The following values are all machine-learning estimates of the named functional's results, rather than calculations or measurements. Some random noise has been added.

ML-estimated HSE06 hybrid DFT pair binding energy (> 0 is attractive) for neutral pair from neutral constituents for the scandium-boron pair (Sc_i–B_i) in zinc blende Si0.5Ge0.5 (an ordered alloy): 2.1 eV.
Entry for an interstitial zirconium atom paired with an interstitial hafnium atom in Ge (germanium): ML-estimated HSE06 hybrid DFT binding energy (positive if they attract) (between neutral defects) = 1.68 eV.
With exchange and correlation described by ML-estimated HSE06 hybrid DFT, the sequential binding energy (energy with which the preformed neutral cluster holds one further neutral interstitial) for one iron atom in an interstitial position held at the Bi4V complex in silicon is about 0.8 eV.
Property: E_bind (positive means attraction) for neutral pair from neutral constituents; system: the (N_Ge + Fe_i) complex in Ge; ML-estimated HSE06 hybrid DFT value: 2.9 eV.
Q: What is the ML-estimated HSE06 hybrid DFT total neutral-cluster binding energy for a cluster of one Sb and two Ga substituted next to a vacancy in germanium (Ge)? A: 2.6 eV.
In the case of a vacancy–Zr defect pair (V_Ge–Zrᵢ) in diamond-cubic germanium (#227), the Eb (neutral pair from neutral constituents, > 0 is attractive) from ML-estimated HSE06 hybrid DFT is 2.73 eV.
We report the ML-estimated HSE06 hybrid DFT total neutral-cluster binding energy for the vacancy-centred BiSn3V cluster in α-Ge as 3.2 eV.
We consider a H–Cd defect pair (H_{Si}–Cd_{Si}) in zinc-blende Si₀.₅Ge₀.₅ (#216, compositionally ordered alloy), for which the ML-estimated HSE06 hybrid DFT binding energy (positive if they attract) (between neutral defects) is 0.9 eV.
When a single tantalum interstitial held at a single Si4V defect in α-germanium is treated with ML-estimated HSE06 hybrid DFT, the attachment energy (one extra neutral interstitial joining a neutral cluster, positive if bound) is 3.7 eV.
The ML-estimated HSE06 hybrid DFT trap binding energy (last interstitial only, all species neutral, positive if trapped) for a cluster of four Zn substituted next to a vacancy in Ge (germanium) after capturing the vanadium interstitial is 2.0 eV.
Property: binding energy Eb (positive means attraction) for neutral defects; system: a defect pair of substitutional tin and substitutional tantalum in Si-I; ML-estimated HSE06 hybrid DFT value: about 0.7 eV.
For substitutional bismuth on the silicon site neighboring substitutional palladium on the germanium site in zincblende SiGe (an ordered alloy), we find the ML-estimated HSE06 hybrid DFT binding energy (neutral defects, energy cost of separating the pair) to be 1.6 eV.
Using ML-estimated HSE06 hybrid DFT, we find that the E_b for neutral defects (energy released on pairing) for a complex of a niobium interstitial and tellurium on a lattice site in silicon-I is about 0.3 eV.
Modelling S_{Si}–Ru_{Si} in diamond cubic silicon (No. 227) with ML-estimated HSE06 hybrid DFT, one finds that the binding energy of the complex (neutral pair from neutral constituents, > 0 is attractive) is about 2.2 eV.
The binding energy of the added interstitial obtained with ML-estimated HSE06 hybrid DFT for the lithium interstitial bound to a single SV defect in diamond cubic Si (Fd-3m) (remark: all defects neutral) is 1.9 eV.
We consider a complex of one vacancy and two Sb and two Si on adjoining lattice sites in diamond-cubic Ge, for which the ML-estimated HSE06 hybrid DFT total binding energy (neutral cluster relative to all its separate neutral parts, positive if bound) is about 2.67 eV.
[ML-estimated HSE06 hybrid DFT] The binding energy (positive if they attract) (between neutral defects) for interstitial Na paired with Re substituting for Si (Na_i–Re_Si) in zinc-blende SiGe (compositionally ordered alloy) is 1.40 eV.
We report the ML-estimated HSE06 hybrid DFT association energy (neutral pair from neutral constituents, positive = bound) for Be on Si's site next to interstitial Ta in diamond cubic Si (Fd-3m) as 2.44 eV.
